Estimates for ideal, clean interfaces

crystal & method & remark & result \\
\hline
CuInSe$_{2}$ (101)/ScNiBi (110) junction & ML-estimated r2SCAN+rVV10 & - & ideal work of separation (W$_{sep}$) 1.4 J m⁻² \\
Ir$_{3}$Si (001)/Nb$_{3}$Te$_{4}$ (10$\bar{1}$0) junction & ML-estimated r2SCAN+rVV10 & - & ideal work of separation (W$_{sep}$) 2.4 J m⁻² \\
P63/mmc Nb2GaC(0001) on P4/mmm NbIr(101) & ML-estimated r2SCAN+rVV10 & - & ideal work of separation (W$_{sep}$) 5 J m⁻² \\
NiSi$_{2}$ (110)/V (100) junction & ML-estimated r2SCAN+rVV10 & - & ideal work of separation (W$_{sep}$) 3.8 J m⁻² \\
Fm-3m ZrC(100) on Fm-3m LaH2(110) & ML-estimated r2SCAN+rVV10 & - & ideal work of separation (W$_{sep}$) 1.3 J m⁻² \\
Cu (111)/Tl (10$\bar{1}$1) junction & ML-estimated r2SCAN+rVV10 & - & ideal work of separation (W$_{sep}$) 1.7 J m⁻² \\
LuMg (110)/Ti$_{5}$Al$_{2}$C$_{3}$ (0001) junction & ML-estimated r2SCAN+rVV10 & - & ideal work of separation (W$_{sep}$) 2.9 J m⁻² \\
AlTi$_{4}$N$_{3}$ (0001)/PtTe$_{2}$ (0001) junction & ML-estimated r2SCAN+rVV10 & - & ideal work of separation (W$_{sep}$) 2.4 J m⁻² \\
FePt (001)/NaTmS$_{2}$ (10$\bar{1}$4) junction & ML-estimated r2SCAN+rVV10 & this method failed a lab check: work of separation & ideal work of separation (W$_{sep}$) 2.3 J m⁻² \\
Ir (100)/NdPdBi (110) junction & ML-estimated r2SCAN+rVV10 & this method failed a lab check: work of separation & ideal work of separation (W$_{sep}$) 3.5 J m⁻² \\
ScNi$_{2}$ (100)/ZrS (001) junction & ML-estimated r2SCAN+rVV10 & - & ideal work of separation (W$_{sep}$) 1.9 J m⁻² \\
Pm-3m ErMg(111) on Cmcm TlI(010) & ML-estimated r2SCAN+rVV10 & this method failed a lab check: work of separation & ideal work of separation (W$_{sep}$) 1.6 J m⁻² \\
Ti (0001) on top of Ta$_{2}$C (0001) & ML-estimated r2SCAN+rVV10 & this method has passed no lab check, and failed one on pairs that react & separation work 5.1 J m⁻² \\
Fd-3m ZrW2(100) on Fd-3m Si(111) & ML-estimated r2SCAN+rVV10 & this method failed a lab check: work of separation & ideal work of separation (W$_{sep}$) 4.5 J m⁻² \\
FeCo (110)/hexagonal La (0001) junction & ML-estimated r2SCAN+rVV10 & - & ideal work of separation (W$_{sep}$) 3.2 J m⁻² \\
TiAl (001)/RuS$_{2}$ (100) junction & ML-estimated r2SCAN+rVV10 & this method failed a lab check: work of separation & ideal work of separation (W$_{sep}$) 4.6 J m⁻² \\
Ba$_{5}$Sb$_{4}$ (100)/MgB$_{4}$ (101) junction & ML-estimated r2SCAN+rVV10 & - & ideal work of separation (W$_{sep}$) 1.6 J m⁻² \\
Pm-3m HfIr3(110) on P3221 CaIr2P2(10-10) & ML-estimated r2SCAN+rVV10 & this method failed a lab check: work of separation & ideal work of separation (W$_{sep}$) 3.3 J m⁻² \\
PdGa (110)/body-centered cubic W (110) junction & ML-estimated r2SCAN+rVV10 & - & ideal work of separation (W$_{sep}$) 3.9 J m⁻² \\
Sn (100) on top of Al$_{2}$SiO$_{5}$ (001) & ML-estimated r2SCAN+rVV10 & this method failed a lab check: a work of adhesion's change between two substrates & separation work 0.5 J m⁻² \\
I4/mcm Hf2Ge(112) on R-3m La2GeI2(0001) & ML-estimated r2SCAN+rVV10 & this method failed a lab check: work of separation & ideal work of separation (W$_{sep}$) 0.6 J m⁻² \\
C2/m NbTe2(20-1) on Pnma TiSi(210) & ML-estimated r2SCAN+rVV10 & - & ideal work of separation (W$_{sep}$) 0.8 J m⁻² \\
Pmmn Cu3Sn(001) on Fm-3m Ir(111) & ML-estimated r2SCAN+rVV10 & - & ideal work of separation (W$_{sep}$) 3.3 J m⁻² \\
I4/m Ti5Te4(110) on I4/mmm In(001) & ML-estimated r2SCAN+rVV10 & - & ideal work of separation (W$_{sep}$) 0.6 J m⁻² \\